Estimated by a model fitted to DFT

## Fm-3m Ca(111) on Pnnm Ti2Se(100)
surrogate r2SCAN+rVV10 results
work of separation: 1.72 J/m²